Formula	Space group	Theory	Remark	Result
AgTiV(105) surface	I4mm	ML-r2SCAN meta-GGA	-	surface formation energy 1.81 J m-2
RbKThSe3	Pma2	ML-HSE06 hybrid DFT	-	estimated band gap 3.06 eV
Sn2Cd4Na6Te9S(101) surface	C2/c	ML-r²SCAN+rVV10	-	IP 4.77 eV
Zn6TiSc(11-21) surface	P-6m2	ML-r2SCAN meta-GGA	-	surface formation energy 1.35 J m-2
BaTiO3/Ba0.5Ca0.5TiO3, pseudomorphic on Ba0.5Sr0.5HfO3(001)	-	an ML model of a dielectric-dependent hybrid+SOC	this method failed a lab check	CBM of Ba0.5Ca0.5TiO3 relative to BaTiO3 0.07 eV
MgNiSiO4 olivine	-	ML-r2SCAN meta-GGA	-	high-frequency dielectric constant ε∞ 3.22
Cu4Zn8Sc4Np3Pr3(121) surface	Immm	ML-RPBE	-	Ead of N using RPBE -1.94 eV
BaMn3S4	R-3m	ML-r2SCAN meta-GGA	-	static k value 21.1